# Predictions of a model fitted to DFT for possibly hypothetical materials

Ag2SnGeS4 [Pmn21], Y on Sn's site; ML-HSE06 (remark: further charges may be stable); acceptor ionization energy (0/1−) 1.65 eV
β-Al₀.₂₅Ga₁.₇₅O₃–β-Ga₂O₃ heterointerface, pseudomorphic on β-Al₁.₂₅In₀.₅Ga₀.₂₅O₃(−201); an ML model of a dielectric-dependent hybrid + spin-orbit coupling (remark: this method failed a lab check); Ev(β-Al₀.₂₅Ga₁.₇₅O₃) - Ev(β-Ga₂O₃) -0.01 eV
TiPdGe on top of CdS(10-10); ML-r2SCAN with HSE06 band edges (remark: this method failed a lab check); Schottky barrier height for electrons 0.17 eV
Sn [Fd-3m], dilute Nb solute; ML-r²SCAN; solution energy relative to the elemental solute 2.75 eV
BaLaAgS₃ [#12]; ML-r2SCAN+rVV10; shear elastic modulus 26.6 GPa
dimagnesium titanate [#91], point defect Cl_O, growth conditions giving the lowest defect formation energy; ML-r2SCAN with HSE06 band edges (remark: further charges may be stable); formation energy ΔEf with the Fermi level at the center of the bandgap -0.17 eV
amorphous Ga23Bi20S57; an ML model of a learned potential; ρ_mass 4.21 g cm⁻³
NbOs₆Ge₆ [#191]; ML-r²SCAN; Drude plasma energy ħΩ_p 3.53 eV
Tl₂HfO₃ [#12]; ML-HSE06; predicted band gap 2.21 eV
W₆N₅ [#12]; ML-PBEsol; bulk elastic modulus 367 GPa
Li4TeS [P4/mmm], (100) surface; ML-r2SCAN+rVV10; surface energy γ 0.48 J/m^2
Ba₁₀La₁₅Zn₃Cu₁₀Sn₂ [#13]; ML-r²SCAN; predicted band gap 0.00 eV
Sr₄Sn₄O₁₁ [#1], point defect Hᵢ; an ML model of the study of a defect (r2SCAN, against HSE06's band edges) (remark: further charges may be stable); E_form (mid-gap Fermi level, growth conditions favoring the defect) 0.83 eV
Mg₂Ga₄Se₇O [#15]; ML-r²SCAN; isotope-pure κph at T = 300 K, averaged over directions (BTE, r2SCAN) 3.6 W/(m·K)
CrIrGa₂ (110) surface [#225]; ML-r²SCAN; E_vac − EF 4.68 eV
YNb₃(PO₄)₆ (11-26) surface [#146]; ML-r2SCAN+U; surface energy γ 1.08 J/m^2
Rb₂KU₂O₇ [#63]; ML-r2SCAN+U; me* 10.1 m_0
a-Zn₀.₁₄Mg₀.₀₉Sb₀.₁₂S₀.₆₅; ML-r²SCAN (remark: a learned potential made the glass); static dielectric constant ε0 12.0
Ba₆Mg₂ZnCu₆ [#187]; ML-r²SCAN; mean linear CTE at 300 K 19.9 ×10⁻⁶ K⁻¹
MgLa₃N [#63]; ML-r²SCAN; bulk elastic modulus 41.4 GPa
AgTaO₃–CaTiO₃ heterointerface, pseudomorphic on KNbO₃(001); an ML model of a dielectric-dependent hybrid + spin-orbit coupling (remark: this method failed a lab check); Ec(CaTiO₃) - Ec(AgTaO₃) 0.00 eV
Ta₃Co₇Ru₁₈ [#221]; ML-PBEsol; bulk resistivity at room temperature 39.4 uOhm cm
Zr on top of AlGaN₂(10-10); ML-r2SCAN with HSE06 band edges (remark: this method failed a lab check); Schottky barrier height for electrons 1.55 eV
single-layer Bi₂Se₃ supported on W(110); ML-r2SCAN+rVV10; ideal work of separation (unrelaxed) 4.90 J/m^2
C₈H₈Br₂O₆ [#14]; ML-r2SCAN+rVV10; mh* 4.8 m_0
Y₃Ru₃CuAgAl [#218]; ML-r²SCAN; Drude plasma energy ħΩ_p 2.92 eV
W₃Si gate electrode on a-HfO₂; ML-r²SCAN (remark: a learned potential made the glass); work of separation W_sep without relaxation 2.08 J/m^2
Sc₄Fe₂RuRh [#115]; ML-r²SCAN; heat of formation -0.40 eV per atom
Hf2Ta3Ge4 [Pnma], (120) surface; ML-r²SCAN; surface energy γ 1.90 J/m^2
Na₃LiTh₂Se₆ [#12]; ML-DD-r2SCANH with spin-orbit coupling; predicted band gap 3.58 eV
Eu₃HgO [#221]; ML-r²SCAN; bulk elastic modulus 48.4 GPa
Th(100) [Fm-3m]/Fe(100) [Im-3m]; ML-r2SCAN+rVV10 (remark: this method failed a lab check); work of separation per unit area 3.04 J/m^2